Machine-learning estimates, not calculations

Within estimated r²SCAN+rVV10, Li₂S(111) covered by V₃Ge(100) (remark: this method failed a lab check: work of separation) is found to have an interfacial work of separation of 0.97 J/m².
Y₃TaO₇(110) covered by GaSe(0001) [P6₃/mmc] was studied in estimated r²SCAN+rVV10, where its interfacial work of separation equals 0.45 J/m².
Fd-3m LiGa(100) on P63mc CdSe(10-10) was studied in estimated r²SCAN+rVV10 (remark: this method failed a lab check: work of separation), where its interfacial work of separation equals 0.89 J/m².
Within estimated r²SCAN+rVV10, SrSe(100) covered by MgTe₂(100) is found to have an interfacial work of separation of 0.32 J/m².
Within estimated r²SCAN+rVV10, P42/mnm RuO2(101) on R-3m RbTbS2(10-14) (remark: this method failed a lab check: work of separation) is found to have an interfacial work of separation of 0.95 J/m².
V₆Si₅(010) covered by NbIr(101) was studied in estimated r²SCAN+rVV10, where its interfacial work of separation equals 4.58 J/m².
Within estimated r²SCAN+rVV10, Y₂S₃(101̄) covered by Au₂O₃(010) is found to have an interfacial work of separation of 1.7 J/m².
Within estimated r²SCAN+rVV10, V-terminated V₃Si(001) covered by Pt₃Sn(111) (remark: this method has passed no lab check, and failed one on pairs that react) is found to have an interfacial work of separation of 4.1 J/m².